CsGdW2O8 (C2/c, monoclinic); ML-r2SCAN; vibrational free energy (600 K): -64 meV/atom
NiAl3Ge3 (P4/nmm, tetragonal); ML-r2SCAN; vibrational free energy (600 K): -132 meV/atom
Ca7FeIr2O12 (R32); ML-r2SCAN+U; vibrational free energy (600 K): -65 meV/atom
Co3MnSe4 (P-43m, cubic); ML-r2SCAN; vibrational free energy (600 K): -162 meV/atom
Pr2VSbO8 (I-4m2, tetragonal); ML-r2SCAN; vibrational free energy (600 K): -58 meV/atom
BaMg3S4 (P4/mmm, tetragonal); ML-r2SCAN+rVV10; vibrational free energy (600 K): -130 meV/atom
LaSc3Se6 (P21/m); ML-r2SCAN+rVV10; vibrational free energy (600 K): -168 meV/atom
Mg4CaO5 (C2/m, monoclinic); ML-r2SCAN+U; vibrational free energy (600 K): -25 meV/atom
SnCu2In (Fm-3m, cubic); ML-r2SCAN; vibrational free energy (600 K): -229 meV/atom
Cu2CdGeSeS3 (Cm); ML-r2SCAN; vibrational free energy (600 K): -155 meV/atom
LiTbMo3O8 (P3m1); ML-r2SCAN+U; vibrational free energy (600 K): -34 meV/atom
KErO2 (R-3m, rhombohedral); ML-r2SCAN; vibrational free energy (600 K): -95 meV/atom
aluminum antimonide (AlSb) (P63mc, hexagonal); ML-r2SCAN+rVV10; vibrational free energy (600 K): -147 meV/atom
MgVSiO4 (I-42m, tetragonal); ML-r2SCAN+U; vibrational free energy (600 K): 1 meV/atom
GaSe3 (P-421m, tetragonal); ML-r2SCAN+rVV10; vibrational free energy (600 K): -186 meV/atom
Be2PN3 (Cmc21, orthorhombic); ML-r2SCAN; vibrational free energy (600 K): 75 meV/atom
Y2AgCuO2Te2 (P-4m2, tetragonal); ML-r2SCAN; vibrational free energy (600 K): -166 meV/atom
BeMn2F6 (Pnma, orthorhombic); ML-r2SCAN+U; vibrational free energy (600 K): -73 meV/atom
CsNbO2F2 (I4/mcm); ML-r2SCAN; vibrational free energy (600 K): -108 meV/atom
LuHfTaMn6Ge10 (Imma, orthorhombic); ML-r2SCAN; vibrational free energy (600 K): -151 meV/atom
LiAcMo3O8 (P3m1, trigonal); ML-r2SCAN+U; vibrational free energy (600 K): -40 meV/atom
wurtz-stannite Li2CdSiS4; ML-r2SCAN; vibrational free energy (600 K): -96 meV/atom
zinc indium telluride (ZnIn2Te4) (I-42m, tetragonal); ML-r2SCAN+rVV10; vibrational free energy (600 K): -229 meV/atom
lithium gallium selenide (LiGaSe2) (Fd-3m, cubic); ML-r2SCAN; vibrational free energy (600 K): -168 meV/atom
Sr7LaRh2O12 (R32, rhombohedral); ML-r2SCAN; vibrational free energy (600 K): -90 meV/atom
Pr3Gd5O12 (P2221, orthorhombic); ML-r2SCAN; vibrational free energy (600 K): -87 meV/atom
orthorhombic lanthanum borate; ML-r2SCAN; vibrational free energy (600 K): -16 meV/atom
CaSrMgAsP (P-1, triclinic); ML-r2SCAN+rVV10; vibrational free energy (600 K): -147 meV/atom
rubidium dichromate (Rb2Cr2O7) (C2/c, monoclinic); ML-r2SCAN; vibrational free energy (600 K): -91 meV/atom
Ni2ZrAs (C2221); ML-r2SCAN; vibrational free energy (600 K): -145 meV/atom
potassium triselenide (K2Se3) (Cmc21, orthorhombic); ML-r2SCAN+rVV10; vibrational free energy (600 K): -219 meV/atom
NdNiRu5 (P4/mmm, tetragonal); ML-r2SCAN; vibrational free energy (600 K): -169 meV/atom